Estimates, from a fitted model

Table. ML-estimated a-axis lattice constant [Å].
As4FeCoO8 (space group I41/amd) 8.8
BiMoClO4 (space group P4/nmm) 7.8
Ti0.72V0.28S (space group P6_3/mmc) 3.50
Mo0.19W0.81 (space group Im-3m) 3.31
K2Sr2NiSe2O2 (space group I4/mmm) 4.57
Sr2.94Ca0.06MnFeO7 (space group I4/mmm) 5.14
ErV6S8 (space group R-3) 8.7
Na10Al6Sn3 (space group P42/mnm) 8.2
Tm3AlO (space group Pm-3m) 4.63
Hf2N2S (space group P-3m1) 3.60
Ti6Bi2Pd (space group P-62m) 7.8
H3P3Bi2O9 (space group P63/m) 8.2
GdAsBiO (space group P4/nmm) 3.94
Gd9Al4 (space group I4/m) 8.3
La3MnFeS7 (space group P6_3) 10.5
VGaGe2 (space group Fm-3m) 6.21
Al6Au5O15F3 (space group P6_3/m) 6.8
SrFe2As1.79Sb0.21 (space group I4/mmm) 3.98
Pr2FePb2 (space group P4/mbm) 9.4
Eu6YPb6 (space group P6/mmm) 7.9
Ca3.8Gd0.2Bi3 (space group I-43d) 10.8
KV (space group Pm-3m) 4.16
BaHN (space group P6/m) 5.76
SmMnAgF6 (space group P6_322) 5.81